indium arsenide (111)A/strontium stannate (010) heterostructure, lattice match 2; ML-r2SCAN+rVV10 with HSE06 band edges; valence band offset E_v(InAs) − E_v(SrSnO3) 2.52 eV
AgScSe2(10-12)/gallium antimonide (111)A heterostructure; ML-r2SCAN+rVV10 with HSE06 band edges; valence band offset E_v(AgScSe2) − E_v(GaSb) -0.76 eV
calcium cyanamide (01-12)/lanthanum oxytelluride (101) heterostructure; ML-r2SCAN+rVV10 with HSE06 band edges; valence band offset E_v(CaCN2) − E_v(La2O2Te) -1.65 eV
I-42d CuInSe2(101) on R-3m CuInO2(01-12); ML-r2SCAN+rVV10 with HSE06 band edges; valence band offset E_v(CuInSe2) − E_v(CuInO2) 0.55 eV